Machine-learning estimates for materials that may not exist (not simulated directly)

ML-r²SCAN+U predicts that Mn2Al4C5O18 [Cccm] has a phonon cutoff frequency of 1695 1/cm. ML-r²SCAN+U gives Sn3Sb4As2O12 [P42/m] a phonon cutoff frequency of 770 1/cm. ML-r²SCAN predicts that Ag2MgSiSe3S [Pc] has a phonon cutoff frequency of 498 1/cm. ML-r²SCAN gives KRbNd2Se4 [Fdd2] a phonon cutoff frequency of 203 1/cm. ML-r²SCAN predicts that Ba2ScCr3Te8 [R-3m] has a phonon cutoff frequency of 244 1/cm. ML-r²SCAN predicts that Sr3Mg3B2P2O6 [Cm] has a phonon cutoff frequency of 1401 1/cm. ML-r²SCAN predicts that Be3Hg3As2P3N3 [Cmcm] has a phonon cutoff frequency of 947 1/cm. ML-r²SCAN predicts that magnesium beryllium sulfide (MgBeS2) [I-42d] has a phonon cutoff frequency of 596 1/cm. ML-r²SCAN gives LiMgPO4 [Cm] a phonon cutoff frequency of 1191 1/cm. ML-r²SCAN gives Cd3SbO6 [Ibam] a phonon cutoff frequency of 681 1/cm. ML-r²SCAN+U gives calcium strontium oxide (CaSr3O4) [Pm-3n] a phonon cutoff frequency of 501 1/cm. ML-r²SCAN predicts that SrYRh2Zn intermetallic [Imm2] has a phonon cutoff frequency of 218 1/cm. ML-r²SCAN gives K3Rb3V2Se6S2 [Aea2] a phonon cutoff frequency of 478 1/cm. ML-r²SCAN+U predicts that FeGeWF12 [R-3] has a phonon cutoff frequency of 749 1/cm. ML-r²SCAN predicts that RhNi4 intermetallic [R-3m] has a phonon cutoff frequency of 284 1/cm. ML-r²SCAN gives CsHSeO3 [P212121] a phonon cutoff frequency of 2914 1/cm. ML-r²SCAN gives Ti5MnSb3 [P63/mcm] a phonon cutoff frequency of 305 1/cm. ML-r²SCAN predicts that zinc manganese gold sulfide (ZnMnAuS4) [Imma] has a phonon cutoff frequency of 362 1/cm. ML-r²SCAN predicts that La3Si6Ru10Rh20 [I4/mmm] has a phonon cutoff frequency of 384 1/cm. ML-r²SCAN+U predicts that iron indium fluoride (FeInF6) [R-3] has a phonon cutoff frequency of 633 1/cm. ML-r²SCAN+U predicts that KSc3(SeO4)2(OH)6 [Cmm2] has a phonon cutoff frequency of 3768 1/cm. ML-r²SCAN gives Ag3Ge5Bi6 [I-43m] a phonon cutoff frequency of 192 1/cm. ML-r²SCAN gives zinc palladium oxide (Zn6PdO8) [Fm-3m] a phonon cutoff frequency of 604 1/cm. ML-r²SCAN+U predicts that K2Li4Mn2Mo2F17 [P21] has a phonon cutoff frequency of 615 1/cm.